# Estimates from a network trained on simulations for possibly hypothetical materials (not calculations)

When MnV6Cr3IrW3 (space group P-3m1) is calculated with ML-r²SCAN, the daylight through a 10 nm film is 13.6 %.

When YNbGe (space group P4/nmm, No. 129) is calculated with ML-r²SCAN, the daylight through a 10 nm film is 21.7 %.

We ran ML-r²SCAN on In10NiAg2Au3 (space group R3m) and found that its daylight through a 10 nm film is 17.2 %.

We ran ML-r²SCAN on Tl$_{13}$Zn$_{3}$ (space group C222$_{1}$, No. 20) and found that its daylight through a 10 nm film is 17.8 %.